Predictions of a model fitted to DFT for possibly hypothetical materials (not calculations)

At the ML-r²SCAN + spin-orbit coupling level, K2BiPaO6 (Fm-3m) shows a conduction-band spin-splitting constant α of 0.0000 eV Å. According to ML-r²SCAN+rVV10, Li3Y2NpTe6 (P21/m) (300 K) has a lattice thermal conductivity of 1.81 W/(m K). At the ML-r²SCAN shifted to the HSE06 gap level, PbGe3O8 (Cmmm) shows a Δn at 589 nm of 0.112. At the ML-DFT (r2SCAN) level, CsScMo2O8 (P-3m1) shows a frequency of the uppermost LO branch as q → 0 of 997 cm-1. According to ML-DFT (r2SCAN), the (101) surface of CaRh2As2 (I4/mmm) has a mean of the two principal surface stresses (tension positive) of 0.67 N/m. At the ML-DFT (r2SCAN) level, Ba3Ag2H8 (R-3m) shows an E_g (r2SCAN, no SOC) of 2.65 eV. At the ML-DFT (r2SCAN) level, LiNaGdTaO5 (P4/nmm) shows an electron effective mass m_e* along the c direction of 1.23 m_0. At the ML-r²SCAN+rVV10 shifted to the HSE06 gap level, CsAs4O6I (P6/mmm) shows a real part of the refractive index at 589 nm with the electric field perpendicular to c of 2.17. At the ML-DFT (r2SCAN) level, InCaF5 (C2/c) shows a predicted SOC-corrected minimum direct gap of 5.91 eV. At the ML-r²SCAN+U level, ordered CsFeSn0.125Si1.875O6 (P1) shows a site magnetic moment (max.) of 3.88 μ_B. According to ML-r²SCAN+rVV10 shifted to the HSE06 gap, Sn2GeS4 (P21/m) has an ideal solar cell efficiency η (thickness L = 0.5 μm, direct absorption) of 15.0 %. According to ML-HSEsol, K16Hg7ZnI8Br24 (Cm) has a magnetization M of 0.000 μ_B/atom. At the ML-r²SCAN+rVV10 level, the Pb (001)/AlF3 (11−20) interface shows a metal–substrate distance of 2.90 angstrom. According to ML-DFT (r2SCAN), Mg2Ge3S8 (P63mc) (300 K) has a lattice thermal conductivity of 4.2 W/(m K). According to ML-DFT (r2SCAN), a neutral N vacancy in Hf3Zr3RuRhN2 (Cmcm) (N-rich) has a ΔE_f without atomic relaxation of 4.57 eV. According to ML-r²SCAN shifted to the HSE06 gap + spin-orbit coupling, InAuS2 (P1) has a predicted onset energy in excess of the band gap E_g of 0.349 eV.